Learned estimates of DFT results for materials that may not exist

- Ba2MnTiO5 (space group Pbcn), Dy on Ba's site, in the growth that favours it most: ML-r2SCAN with HSE06 band edges (remark: further charges may be stable) E_form (EF at midgap) 0.84 eV
- Ag3SbSe2S2 (space group No. 5), P_S, at the defect's most favorable μ limit: ML-r2SCAN+rVV10 with HSE06 band edges (remark: further charges may be stable) E_form (EF at midgap) 1.80 eV
- Al2NAs (space group No. 122), Ga_Al: an ML model of the study of a defect (r2SCAN+rVV10, against HSE06's band edges) (remark: further charges may be stable) formation energy of the defect with the Fermi level at mid-gap, under growth conditions that favour it 0.20 eV
- Lu2Ti2O5S2 (space group No. 139), V_Ti, at the defect's most favorable μ limit: ML-r2SCAN with HSE06 band edges (remark: further charges may be stable) E_form (EF at midgap) 4.37 eV
- Mn3PO4 (space group No. 173), V_Mn, at the defect's most favorable μ limit: ML-r2SCAN with HSE06 band edges (remark: further charges may be stable) E_form (EF at midgap) 0.44 eV
- chalcopyrite magnesium germanium arsenide, Zn_Ge: an ML model of the study of a defect (r2SCAN, against HSE06's band edges) (remark: further charges may be stable) formation energy of the defect with the Fermi level at mid-gap, under growth conditions that favour it 1.07 eV
- lanthanum orthoantimonate (LaSbO4) (space group No. 14), Zr_La, at the defect's most favorable μ limit: ML-r2SCAN with HSE06 band edges (remark: further charges may be stable) E_form (EF at midgap) 0.81 eV
- HgBeSe2 (space group I-42d), Sn on Be's site, in the growth that favours it most: ML-r2SCAN with HSE06 band edges (remark: further charges may be stable) E_form (EF at midgap) 0.88 eV
- holmium arsenate (HoAsO4) (space group No. 141), C_i, at the defect's most favorable μ limit: ML-r2SCAN with HSE06 band edges (remark: further charges may be stable) E_form (EF at midgap) 4.66 eV
- LaCuO2 (space group No. 166), Zr_La, at the defect's most favorable μ limit: ML-r2SCAN with HSE06 band edges (remark: further charges may be stable) E_form (EF at midgap) 1.96 eV
- RbNaMgCl4 (space group No. 14), V_Cl, at the defect's most favorable μ limit: ML-r2SCAN with HSE06 band edges (remark: further charges may be stable) E_form (EF at midgap) -0.17 eV
- La6WO12 (space group R-3), La vacancy, in the growth that favours it most: ML-r2SCAN with HSE06 band edges (remark: further charges may be stable) E_form (EF at midgap) 2.53 eV
- hafnium nitride bromide (HfNBr) (space group No. 166), C_N: an ML model of the study of a defect (r2SCAN+rVV10, against HSE06's band edges) (remark: further charges may be stable) formation energy of the defect with the Fermi level at mid-gap, under growth conditions that favour it 1.57 eV
- SrCu2GeS4 (space group P3121), Ge on Sr's site, in the growth that favours it most: ML-r2SCAN with HSE06 band edges (remark: further charges may be stable) E_form (EF at midgap) 1.37 eV
- Mg5Zn5Te4Se6 (space group No. 36), Te_i, at the defect's most favorable μ limit: ML-r2SCAN+rVV10 with HSE06 band edges (remark: further charges may be stable) E_form (EF at midgap) 2.02 eV
- gallium nitride (GaN) (space group No. 216), Be_Ga, at the defect's most favorable μ limit: ML-r2SCAN with HSE06 band edges (remark: further charges may be stable) E_form (EF at midgap) 1.46 eV